Values estimated by a neural network for real and hypothetical materials

amorphous Nb$_{0.07}$Ge$_{0.42}$Si$_{0.25}$S$_{0.26}$
functional: ML-DFT (r2SCAN)
remark: a learned potential made the glass
DC dielectric constant: 17.1

NaErGe$_2$O$_6$ (Pmn2$_1$), neutral vacant O site (VO), in the oxygen-rich limit
functional: ML-DFT (r2SCAN)
energy of formation: 4.66 eV

Ba2Sc3Sn4 (P21/c)
functional: ML-DFT (r2SCAN)
estimated energy band gap: 0.00 eV

C$_8$H$_{11}$N$_3$O$_4$Zn (P$\bar{1}$), (01$\bar{3}$)-oriented surface
functional: ML-DFT (r2SCAN)
valence band maximum below the vacuum level: 6.26 eV

MgTiO$_2$ (P6$_3$/mmc)
functional: ML-hybrid DFT (HSE06)
ion-clamped dielectric constant: 7.20

Cu$_3$Zn$_2$ (C2/m)
functional: ML-DFT (r2SCAN)
estimated energy band gap: 0.00 eV

cubic Br₆Fr₂KY (Fm-3m, No. 225)
functional: ML-r²SCAN+rVV10
estimated energy band gap: 4.89 eV

Sc$_5$Ge$_3$O (P6$_3$/mcm), (10$\bar{1}$0)-oriented surface
functional: ML-DFT (r2SCAN)
workfunction: 4.50 eV

Sr$_2$Pd$_2$Al (Fdd2)
functional: ML-DFT (r2SCAN)
electrical resistivity at 300 K: 74 μΩ·cm

Zr in Ta at 450 K
functional: ML-DFT (r2SCAN)
free energy change per solute atom on segregation from the bulk to grain boundaries: -0.55 eV

P4/nmm PrSF(001)/I4/m Ga$_2$Te$_5$(101) heterojunction
functional: ML-r²SCAN+rVV10 with HSE06 band edges
remark: 4f levels left out
VBM of PrSF relative to Ga$_2$Te$_5$: -1.62 eV

KCu$_3$Ni$_3$Al(P$_2$O$_7$)$_4$ (P2)
functional: ML-r²SCAN+U
formation energy per atom: -2.19 eV/atom